Surrogate-model predictions

1. NiGe (011) [Pnma]/LaCd (110) [Pm-3m]: ML-predicted r²SCAN+rVV10 ideal work of separation 2.74 J/m2
2. GeTe (110) [Fm-3m]/CuInSe2 (103) [I-42d]: ML-predicted r²SCAN+rVV10 ideal work of separation 0.55 J/m2
3. Sn (101) [I41/amd]/V3B4 (001) [Immm]: ML-predicted r²SCAN+rVV10 ideal work of separation 3.23 J/m2
4. TaB2 (10-12) [P6/mmm]/LiF (100) [Fm-3m]: ML-predicted r²SCAN+rVV10 (remark: this method failed a lab check: work of separation) ideal work of separation 0.93 J/m2